BaSi2P2 in No. 105
functional: ML-HSE06 with spin-orbit coupling
predicted E_gap: 1.2 eV